| formula | theory | remark | result |
|---|---|---|---|
| film of Im$\bar{3}$m Cr(100) on I4$_{1}$/amd HfSiO$_{4}$(110) | ML-r²SCAN+rVV10 | this method failed a lab check | interface separation energy 1.45 J/m² |
| amorphous 88SiO$_{2}$–12SrO (mol%) | ML-r²SCAN+rVV10 | a learned potential made the glass | modulus of elasticity in tension 64 GPa |